In7Ga5S18 in Cm
functional: ML-r2SCAN+rVV10
E(VB) − E(VB−1): 0.02 eV

Ac2Si2S7 in P-1, triclinic
functional: ML-r²SCAN
E(VB) − E(VB−1): 0.03 eV